ML-r²SCAN predicts that ScPtAlP (C2/m) has a colour CIELAB (L*) of 72.4. ML-r²SCAN gives Lu$_5$Si$_3$Fe (P6$_3$/mcm) a colour CIELAB (L*) of 75.4. ML-r²SCAN predicts that ScMn$_2$Ru$_2$ (Cmcm) has a colour CIELAB (L*) of 79.3. ML-r²SCAN gives ZrCr$_2$CS (Cmcm) a colour CIELAB (L*) of 76.7. ML-r²SCAN gives YMg8Ga2Ge2Rh8 (P4/mmm) a colour CIELAB (L*) of 77.9. ML-r²SCAN gives thulium monosulphide (Fm$\bar{3}$m) a colour CIELAB (L*) of 93.1. ML-r²SCAN gives Ti$_3$Ni$_2$In$_3$ (P2/m) a colour CIELAB (L*) of 78.1. ML-r²SCAN predicts that V$_4$WMn$_3$ (P4/mmm) has a colour CIELAB (L*) of 78.4. ML-r²SCAN gives Sr$_3$Ni$_4$Mg$_2$As$_6$ (Immm) a colour CIELAB (L*) of 66.8. ML-r²SCAN predicts that Pd$_4$AgCa$_3$ (P4/mmm) has a colour CIELAB (L*) of 78.9. ML-r²SCAN gives V$_5$GaZn$_2$ (I4/mmm) a colour CIELAB (L*) of 79.5. ML-r2SCAN+rVV10 gives LaSnSb (P4/nmm) a colour CIELAB (L*) of 71.9. ML-r²SCAN predicts that Pd10Al3Sb3 (P-62m) has a colour CIELAB (L*) of 79.9. ML-r²SCAN gives Pt8Ge (I4/mmm) a colour CIELAB (L*) of 85.7. ML-r2SCAN+rVV10 gives Sc$_{15}$B$_4$Sb$_8$S$_3$ (P$\bar{6}$) a colour CIELAB (L*) of 71.3. ML-r2SCAN+rVV10 predicts that La4Au2PS (P2/m) has a colour CIELAB (L*) of 59.0. ML-r²SCAN gives Mg$_5$Pt$_4$Al (P4/mmm) a colour CIELAB (L*) of 87.6. ML-r²SCAN predicts that MgPt$_5$Sb (P4/mmm) has a colour CIELAB (L*) of 85.2. ML-r²SCAN predicts that Pd$_5$AgGe$_2$ (I4/mmm) has a colour CIELAB (L*) of 83.0. ML-r²SCAN gives SrLaRhGa (Amm2) a colour CIELAB (L*) of 77.8. ML-r²SCAN predicts that HfPd$_5$Pt$_6$ (P2/m) has a colour CIELAB (L*) of 85.1. ML-r²SCAN gives ZnRe (P4/mmm) a colour CIELAB (L*) of 79.3. ML-r²SCAN gives LaCa₂AuN (#123) a colour CIELAB (L*) of 58.4. ML-r²SCAN predicts that Sm$_2$Pd$_2$In (Cmmm) has a colour CIELAB (L*) of 74.7.